Surrogate-model predictions

At the surrogate r²SCAN+rVV10 level, Ba2PdF6(100) (Cmce) covered by VB2(10-12) (P6/mmm) (remark: this method failed a lab check: work of separation) shows an ideal work of separation of 2.1 J/m².

At the surrogate r²SCAN+rVV10 level, ScNbO4(010) (P2/c) covered by Pd2Si(10-10) (P-62m) (remark: this method failed a lab check: work of separation) shows an ideal work of separation of 0.8 J/m².

According to surrogate r²SCAN+rVV10, Mo5Si3(100) (I4/mcm) covered by Nb4N5(001) (I4/m) has an ideal work of separation of 3 J/m².

At the surrogate r²SCAN+rVV10 level, Ca(111)/GaN(10−10) (remark: this method failed its lab check) shows an ideal work of separation of 2 J/m².

According to surrogate r²SCAN+rVV10, Li2CN2(101) (I4/mmm) covered by SiO2(100) (P41212) has an ideal work of separation of 1.4 J/m².

According to surrogate r²SCAN+rVV10, BaMoO3(110) (Pm-3m) covered by MgCu2(110) (Fd-3m) has an ideal work of separation of 1.4 J/m².

At the surrogate r²SCAN+rVV10 level, Sr2NI(10-14) (R-3m) covered by AgGaTe2(110) (I-42d) shows an ideal work of separation of 0.7 J/m².

According to surrogate r²SCAN+rVV10, Gd2BiO2(001) (I4/mmm) covered by LaCd(111) (Pm-3m) has an ideal work of separation of 2.4 J/m².

According to surrogate r²SCAN+rVV10, Fd-3m CoAl2O4(100) on Fm-3m LiF(100) has an ideal work of separation of 0.7 J/m².

At the surrogate r²SCAN+rVV10 level, V(110)/B-terminated MoB2(0001) (remark: this method has passed no lab check, and failed one on pairs that react) shows an ideal work of separation of 6.1 J/m².

According to surrogate r²SCAN+rVV10, BaH2(001) (Pnma) covered by Zr2Si(101) (I4/mcm) (remark: this method failed a lab check: work of separation) has an ideal work of separation of 1.4 J/m².

According to surrogate r²SCAN+rVV10, Sb(0001)/RuO2(100) (remark: this method has passed no lab check, and failed one on pairs that react) has an ideal work of separation of 0.7 J/m².

At the surrogate r²SCAN+rVV10 level, Pmmn RuB2(001) on P-62m Pd2Si(11-21) shows an ideal work of separation of 3.5 J/m².

At the surrogate r²SCAN+rVV10 level, Hf(10-11) (P63/mmc) covered by Re(10-10) (P63/mmc) shows an ideal work of separation of 5.1 J/m².

According to surrogate r²SCAN+rVV10, YOF(0001) (R-3m) covered by FeF2(001) (P42/mnm) has an ideal work of separation of 0.8 J/m².

At the surrogate r²SCAN+rVV10 level, Ga2AsP(001) (P-4m2) [zincblende (100)] covered by CdZnTe2(001) (P-4m2) [zincblende (100)] shows an ideal work of separation of 0.7 J/m².

At the surrogate r²SCAN+rVV10 level, F-43m SiC(100) on F-43m NbRuSb(100) shows an ideal work of separation of 4.3 J/m².

At the surrogate r²SCAN+rVV10 level, YSb(100) (Fm-3m) covered by Cu15Si4(100) (I-43d) shows an ideal work of separation of 1.7 J/m².

At the surrogate r²SCAN+rVV10 level, CuZn(110)/Sn-terminated CaSnO3(010) (remark: this method failed a lab check: a work of adhesion's change between two substrates) shows an ideal work of separation of 1.5 J/m².

At the surrogate r²SCAN+rVV10 level, CdTe(110) (F-43m) covered by ThIr5(0001) (P6/mmm) (remark: this method failed a lab check: work of separation) shows an ideal work of separation of 2.1 J/m².

At the surrogate r²SCAN+rVV10 level, AuBr(001) (P42/ncm) covered by TiSb2(110) (I4/mcm) (remark: this method failed a lab check: work of separation) shows an ideal work of separation of 1 J/m².

According to surrogate r²SCAN+rVV10, Cu2SiSe3(010) (Cc) covered by IrO2(100) (P42/mnm) (remark: this method failed a lab check: work of separation) has an ideal work of separation of 1.7 J/m².

At the surrogate r²SCAN+rVV10 level, Te3SeO8(001) (P-1) covered by ThIr5(10-10) (P6/mmm) (remark: this method failed a lab check: work of separation) shows an ideal work of separation of 2 J/m².

According to surrogate r²SCAN+rVV10, MnAs(10-10) (P63/mmc) covered by V6Si5(110) (Ibam) has an ideal work of separation of 2.4 J/m².

According to surrogate r²SCAN+rVV10, I4/mcm Fe2B(001) on I-42d SiO2(110) (remark: this method failed a lab check: work of separation) has an ideal work of separation of 2.3 J/m².

According to surrogate r²SCAN+rVV10, Fm-3m BaO(100) on P21/c ZnAs2(100) has an ideal work of separation of 0.8 J/m².

At the surrogate r²SCAN+rVV10 level, BiNbO4(010) (Pnna) covered by InBi(102) (P4/nmm) (remark: this method failed a lab check: work of separation) shows an ideal work of separation of 0.5 J/m².

At the surrogate r²SCAN+rVV10 level, HoTe(100) (Fm-3m) covered by MoC(10-10) (P-6m2) shows an ideal work of separation of 2.1 J/m².

According to surrogate r²SCAN+rVV10, Fm-3m Ca(111) on Cmcm CsCuO(010) (remark: this method failed a lab check: work of separation) has an ideal work of separation of 0.6 J/m².

According to surrogate r²SCAN+rVV10, Cu3NbSe4(110) (P-43m) covered by Co2MnGa(110) (Fm-3m) (remark: this method failed a lab check: work of separation) has an ideal work of separation of 1.5 J/m².

At the surrogate r²SCAN+rVV10 level, P63mc MoN(10-10) on P4/nmm ZrSiSe(001) shows an ideal work of separation of 0.7 J/m².

At the surrogate r²SCAN+rVV10 level, GdTaO4(11-1) (P2/c) covered by Ni3Ge(100) (Pm-3m) (remark: this method failed a lab check: work of separation) shows an ideal work of separation of 1.6 J/m².